Estimates for ideal, clean interfaces

| compound | theory | remark | interfacial work of separation [J m⁻²] |
|---|---|---|---|
| YRh2(111) [Fd-3m]/BeO(0001)A [P63mc] interface | ML-predicted r2SCAN+rVV10 | this method failed a lab check: work of separation | 2.8 |
| Ta2Ni(211) [I4/mcm]/BeO(11-20) [P63mc] interface | ML-predicted r2SCAN+rVV10 | this method failed a lab check: work of separation | 1.3 |
| NbSi2(10-10) [P6222]/Ba3SnO(110) [Pm-3m] interface | ML-predicted r2SCAN+rVV10 | - | 1.6 |
| R-3c Ni3C(10-14) on F-43m YNiBi(110) | ML-predicted r2SCAN+rVV10 | this method failed a lab check: work of separation | 2.9 |
| Pa-3 PtP2(100) on Fm-3m Mg2Sn(111) | ML-predicted r2SCAN+rVV10 | - | 1.3 |
| P63/mmc Os(10-11) on Cmc21 Al4CO4(110) | ML-predicted r2SCAN+rVV10 | this method failed a lab check: work of separation | 1.4 |
| TiSi(210) [Pnma]/Al(100) [Fm-3m] interface | ML-predicted r2SCAN+rVV10 | - | 2.3 |
| Ir2Si(001) [Pnma]/GdTaO4(010) [P2/c] interface | ML-predicted r2SCAN+rVV10 | this method failed a lab check: work of separation | 1 |
| Fm-3m Ni(100) on Fm-3m MnO(100) | ML-predicted r2SCAN+rVV10 | this method failed a lab check: work of separation | 1.6 |
| Al(100) [Fm-3m]/FeAl3Si2(001) [Pbcn] interface | ML-predicted r2SCAN+rVV10 | - | 2.1 |
| KZnF3(100) [Pm-3m]/Rh2O3(100) [Pbcn] interface | ML-predicted r2SCAN+rVV10 | - | 1.1 |
| ZrSi2(010) [Cmcm]/TiRu(110) [Pm-3m] interface | ML-predicted r2SCAN+rVV10 | - | 4.7 |
| interface between Rh(111) and B-terminated aluminium diboride-structured MgB2(10−14) | ML-predicted r2SCAN+rVV10 | this method has passed no lab check, and failed one on pairs that react | 4 |
| P21/c Pt5Se4(001) on R-3m Ba2NF(10-14) | ML-predicted r2SCAN+rVV10 | this method failed a lab check: work of separation | 1.4 |
| Ag(111) [Fm-3m]/Ta2GaC(0001) [P63/mmc] interface | ML-predicted r2SCAN+rVV10 | - | 3.3 |
| TiRu(110) [Pm-3m]/Cd(0001) [P63/mmc] interface | ML-predicted r2SCAN+rVV10 | - | 2.4 |